| formula | space group | case | method | remark | result |
|---|---|---|---|---|---|
| AuSrF₆(100) surface | C2/m, #12 | from the bulk band edges | ML-r2SCAN | - | E_vac − E_VBM 8.19 eV |
| CrGe₂ | P6₂22, #180 | - | ML-r2SCAN | - | ρ(300 K) 91 μΩ cm |
| hexagonal WN(101̄0) on top of cubic NaCl(100) | - | - | ML-r2SCAN+rVV10 with HSE06 band edges | this method failed a lab check | barrier height Φ_Bn 4.01 eV |
| Os7B3 | P63mc | - | ML-r2SCAN | - | compression modulus 367 GPa |
| Mo3Si on amorphous ZrO2 with 4.5 O/nm² between them | - | - | ML-r2SCAN | a learned potential made the glass | unrelaxed W_ad 3.09 J/m^2 |
| Tl₇Fe₃Sb₈PdPb₅ | Pm3̄m, #221 | - | ML-r2SCAN, quasi-harmonic to first order | - | mean linear thermal expansion coefficient at room temperature from r2SCAN 22.3 ppm/°C |
| monolayer WS2 on NbN(100) | - | - | ML-r2SCAN+rVV10 with HSE06 band edges | this method failed a lab check | barrier height Φ_Bn 0.24 eV |
| Nb₅ScAs₃ | Pmmm, #47 | - | ML-r2SCAN, from the Fermi surface | - | ⟨ω_p⟩ 2.90 eV |